A fitted model's guesses for known or invented materials (not first-principles results):

ML-DFT-r2SCAN run on Ag6Zn2Si (space group Imm2) finished: bulk elastic modulus = 102 GPa
ML-DFT-r2SCAN run on Hf2Zr12AlN11 (space group P2/c) finished: bulk elastic modulus = 218 GPa